Approximate values from a learned model for possibly hypothetical materials (not calculations).

formula	symmetry	method	result
Ni (001) on a LaOBr (001) substrate	-	ML-r2SCAN+rVV10	spacing 2.2 Å
Nb$_{18}$V$_{2}$Ir$_{3}$RuRh$_{16}$	Cm	ML-r²SCAN	interband ε2 (1.5 eV) 39
Zr$_{2}$WO$_{7}$	P2$_{1}$/c	ML-r2SCAN+U	vibrational free energy (50 K) 71 meV/atom
RbSnF3	Pnma	ML-r²SCAN	distance to the next conduction band 0.0 eV
YInO$_{3}$	Pnma	ML-r2SCAN+U	Young's modulus 170 GPa
MnNiRuSn	I4mm	ML-r²SCAN	interband ε2 (0.5 eV) 26
Tl$_{3}$Y$_{2}$LaSe$_{6}$	C2	ML-r2SCAN+rVV10 shifted to the HSE06 gap	birefringence at long wavelengths 0.06
Ba$_{2}$TaO(PO$_{4}$)$_{2}$Cl	Cmce	ML-r²SCAN	highest polar longitudinal frequency 1210 cm-1
In$_{0.8125}$Al$_{0.1875}$As$_{0.875}$P$_{0.125}$/Al$_{0.25}$Ga$_{0.75}$As$_{0.5}$Sb$_{0.5}$ interface (substrate: CdSe$_{0.4375}$Te$_{0.5625}$(001))	-	ML-HSE06+SOC	estimated second layer's gap 0.34 eV
Mg$_{2}$NF (101)/HgCdO$_{2}$ (11-1) interface	-	ML-r2SCAN+rVV10	interface dipole -0.8 eV
BeH$_{2}$	P4$_{2}$/mnm	ML-HSE06	estimated least direct gap 6.1 eV
GdMg$_{2}$Sn$_{3}$Rh$_{2}$	Pmn2$_{1}$	ML-r²SCAN	formation energy with spin-orbit coupling -0.6 eV/atom
BeMg14NiO16	Pmmm	ML-r2SCAN+U shifted to the HSE06 gap	onset of direct absorption at 1 per μm 5.8 eV
SrSbO2I	P-3c1	ML-r²SCAN	hole mass (along c) 2.3 m_e
Zn$_{5}$Ru$_{6}$As	Immm	ML-r²SCAN	lowest plasmon 19 eV
CoNb2	R-3m	ML-r²SCAN	elastic constant (C13) 133 GPa